Neural-network predictions:

At the ML-r2SCAN+rVV10 level, CsPaH2Br8 (P-1, #2) shows an effective mass of electrons of 34 mₑ.